# Properties predicted by machine learning for possibly hypothetical materials

[ML-r2SCAN+rVV10 with HSE06 band edges] Co₂Si (100) deposited on ZnSe (110) (remark: this method failed a lab check): electron injection barrier = 0.9 eV
[ML-r2SCAN+rVV10 with HSE06 band edges] Pt (111) deposited on CaF₂ (111), coincidence cell 2 (remark: this method failed a lab check): electron injection barrier = 4.8 eV
[ML-r2SCAN+rVV10 with HSE06 band edges] Hf (0001) deposited on MgO (100) (remark: this method failed a lab check): electron injection barrier = 2.2 eV
[ML-r2SCAN+rVV10 with HSE06 band edges] Ru (0001) deposited on ScAlO₃ (100), coincidence cell 3 (remark: this method failed a lab check): electron injection barrier = 2.6 eV
[ML-r2SCAN+rVV10 with HSE06 band edges] C2/m TaAs2(20-1) on Fm-3m SrO(100) (remark: this method failed a lab check): electron injection barrier = 3.0 eV
[ML-r2SCAN+rVV10 with HSE06 band edges] In (101) deposited on MgSe (100) [F4̄3m], coincidence cell 2 (remark: this method failed a lab check): electron injection barrier = 1.4 eV
[ML-r2SCAN+rVV10 with HSE06 band edges] Hf₂S (0001) deposited on BaCu₂S₂ (001) (remark: this method failed a lab check): electron injection barrier = 1.2 eV
[ML-r2SCAN+rVV10 with HSE06 band edges] P63/mmc Er(0001) on Pmc21 AlGaN2(010) [wurtzite (10-10)] (remark: this method failed a lab check; 4f levels left out): electron injection barrier = 1.7 eV